These calculated values have been blurred a little, so none is exact

## 4H-SiC, pair made of beryllium replacing silicon and oxygen replacing carbon
approximate hybrid DFT (HSE06) results
Eb for neutral pair from neutral constituents (energy cost of separating the pair): 5.97 eV

## Al2O3 (C2/m), iron–vacancy pair moving on the aluminum sublattice, θ-phase, triply negative, unpaired electrons: 5
approximate DFT (r2SCAN) results
energy barrier for migration along [0 1 0]: 2.43 eV

## monoclinic HfO2 (P2_1/c), pair made of nitrogen replacing oxygen and an oxygen vacancy
approximate hybrid DFT (HSE06) results
Eb for N_O′ + V_O^× ⇌ (N_O-V_O)′ (energy cost of separating the pair): 0.26 eV

## GaN, pair made of boron replacing gallium and iron replacing gallium
approximate hybrid DFT (HSE06) results
Eb for neutral pair from neutral constituents (energy cost of separating the pair): 0.24 eV

## AlN, pair made of beryllium replacing aluminum and lithium replacing aluminum
approximate hybrid DFT (HSE06) results
charge-state transition level (0/-) referenced to the VBM: 0.99 eV

## monoclinic ZrO2, pair made of hafnium replacing zirconium and silicon replacing zirconium
approximate hybrid DFT (HSE06) results
Eb for Fermi level at the host's own trapped hole's level (energy cost of separating the pair): -0.02 eV

## ordered Hf0.5Zr0.5O2 (Pc), pair made of magnesium replacing hafnium and yttrium replacing hafnium, ordered arrangement of the alloy atoms
approximate hybrid DFT (HSE06) results
remark: Mg_Hf–Y_Hf can rearrange into a lower defect
charge-state transition level (0/-) referenced to the VBM: 0.87 eV